# Surrogate-model predictions for materials that may not exist

When Ca3Dy2Ga2Se9 (Ima2) (at 300 K) is calculated with ML-r²SCAN+rVV10, the monoisotopic lattice thermal conductivity is 0.8 W/m·K.
When Sc4Co2In5 (P2/m) is calculated with ML-r²SCAN, the plasma energy ħω_p is 3.5 eV.
We ran an ML model of a dielectric-dependent hybrid+SOC on the β-Al0.25In0.25Ga1.5O3/β-Al1.25Ga0.75O3 heterojunction on a (001) β-Al0.75Ga1.25O3 substrate (remark: this method failed a lab check) and found that its valence band offset (first layer relative to the second layer) is 0.3 eV.
We ran ML-r²SCAN+rVV10 on RbAg(OH)4 (C2/m) and found that its predicted E_gap is 1.8 eV.